Crystal  Space group  Case  Method  Remark  Result
KTaBN3  P-1  -  ML-GW (G0W0 from r²SCAN)  -  predicted band gap 3.1 eV
copper iron sulfide  Pmc21, no. 26  -  ML-DFT-HSE06  -  high-frequency dielectric constant 10
Cr3C(001) (Pnma)/CuGaS2(103) (I-42d) Schottky contact  -  -  ML-r²SCAN+rVV10 with HSE06 band edges  this method failed a lab check  n-type barrier height 1.1 eV
Rb6SiTe2O3  P21/m  -  ML-DFT-r2SCAN  without LO-TO splitting  highest optical phonon frequency at Γ 946 cm⁻¹
Zr4Al2AgO13  P4/ncc  -  ML-DFT-HSE06  -  predicted band gap 1.4 eV
AlAs1−xSbx (x = 0.375)/GaP heterostructure, (001) orientation, at the in-plane lattice constant of GaAs  -  -  ML-HSE06 + spin-orbit coupling  this method failed a lab check  valence band offset (AlAs0.625Sb0.375 relative to GaP) 0.4 eV
Ag2SO4(111) (Fddd)/Ga2O3(100) (C2/m) heterointerface  -  -  ML-r²SCAN+rVV10 with HSE06 band edges  -  valence band offset (Ag2SO4 relative to Ga2O3) 1.4 eV
Mg2SiO4  Cmc21  at 300 K  ML-DFT-r2SCAN  -  monoisotopic lattice thermal conductivity 10 W/m-K
Ga2N7P2Sb  Cmmm, no. 65  silicon at the nitrogen position  ML-DFT-HSE06  further charges may be stable  (0/1−) charge transition level above the VBM 1.9 eV
melt-quenched amorphous Ga-Se-Sb (34 at.% Se and 14 at.% Sb, balance Ga)  -  -  ML-r²SCAN+D3  a learned potential made the glass  E_form -0.4 eV atom⁻¹
Ag5Ca2Li5Nd2 (100) surface  Cmme, no. 67  -  ML-RPBE  -  RPBE adsorption energy of OH -2.1 eV
melt-quenched amorphous HfSnON (25.4 at.% Hf, 13.1 at.% Sn, 30.8 at.% O and 30.8 at.% N)  -  -  ML-DFT-r2SCAN  a learned potential made the glass  dielectric constant κ (static) 24
Ba5FMg2Sb5  Cmcm, no. 63  -  ML-r²SCAN+rVV10 and HSE06  -  static relative permittivity 16
CaZr(SeO4)3  R3c  -  ML-DFT-r2SCAN  -  valence-band hole effective mass 11 mₑ
amorphous In66Ni17B17 oxide  -  -  ML-r²SCAN+rVV10  a learned potential made the glass  E_form -1.9 eV atom⁻¹
iodine in platinum at 650 K  -  -  ML-DFT-r2SCAN  -  grain boundary segregation free energy -1.0 eV
K2MgO7V2  P42/mnm, no. 136  -  ML-r²SCAN+U  -  bulk modulus K 39 GPa
La3Ni3Ge  C2/m  (20-1) surface  ML-DFT-r2SCAN  -  vacuum work function 2.4 eV
Cr2IrRu5  Amm2, no. 38  -  ML-DFT-r2SCAN  -  bulk modulus K 263 GPa
Mg4IrCu2  R-3m  -  ML-DFT-r2SCAN  -  E_f -0.2 eV atom⁻¹
CsGdO4  I41/a, no. 88  -  ML-r²SCANh  without LO-TO splitting  highest optical phonon frequency at Γ 935 cm⁻¹
HfSb4Sc2Ti (01-18) surface  R-3m, no. 166  -  ML-DFT-PBEsol  -  vacuum work function 4.1 eV
FeSi2SeS2O12  P-1  -  ML-r²SCAN+D4  without LO-TO splitting  highest optical phonon frequency at Γ 1291 cm⁻¹
LiN2Ta  R-3m, no. 166  -  ML-G0W0 with spin-orbit coupling  -  predicted band gap 2.0 eV
amorphous Si71La22Sn7 oxide  -  -  ML-DFT-r2SCAN  a learned potential made the glass  dielectric constant κ (static) 8
a-Zr0.8Si0.2O2/single-layer MoTe2 stack  -  -  ML-r²SCAN with hybrid band edges  a learned potential made the glass; this method failed a lab check  electron barrier height 1.4 eV
AlLu on amorphous HfO2 with 7 O/nm² between them  -  -  ML-DFT-r2SCAN  a learned potential made the glass; this method failed a lab check  Φm,eff 3.4 eV
BaMg2In6O12  P3  -  ML-DFT-r2SCAN  -  E_f -2.1 eV atom⁻¹
crystalline RuTa/a-Al2O3 interface, interfacial oxygen 7 nm⁻²  -  -  ML-DFT-r2SCAN  a learned potential made the glass  work of separation W_sep without relaxation 2.1 J/m²
AlCs2F6Rb (100) surface  Fm-3m, no. 225  from the bulk band edges  ML-r²SCAN+U  -  ionization potential (IP) 6.8 eV
AlC3N5  C2/m, no. 12  -  ML-r²SCAN+rVV10  -  me* 1.0 mₑ
CoHO3  R-3, no. 148  -  ML-r²SCAN+U+rVV10  -  E_f -0.9 eV atom⁻¹